These notes report only estimates from a machine-learned model of what the named methods would give, not calculations or measurements. Some random noise has been added.

The ML-HSE06 number for the binding energy (positive if they attract) (between neutral defects) of Li on Ti's site next to interstitial Na in rutile TiO2 (P42/mnm) is 4.1 eV.
With exchange and correlation described by ML-HSE06, the binding energy of the complex for neutral pair from neutral constituents (positive means attraction) for interstitial Hf next to interstitial Mo in zinc-blende GaSb (F-43m) is 0.8 eV.
Checked the ML-HSE06 E<sub>b</sub> (neutral pair from neutral constituents, > 0 is attractive) for the Fe<sub>i</sub>–B<sub>i</sub> pair in zinc-blende cadmium(II) telluride (F-43m) and got 3.5 eV.
For a system consisting of a Ba–S defect pair (Ba_La–S_i) in rhombohedral AlLaO3 (R-3c), the ML-HSE06 binding energy of the complex (positive = bound) for neutral pair from neutral constituents is 0.4 eV.
Based on ML-HSE06, the binding energy of the complex for neutral pair from neutral constituents (positive if bound) for Hf_i-S_N in beta-Si3N4 is estimated at 0.5 eV.
Next is Be on Zn's site next to interstitial Al in wurtzite ZnO (P63mc), where ML-HSE06 puts the pair binding energy (positive = bound) for neutral defects at 0.9 eV.
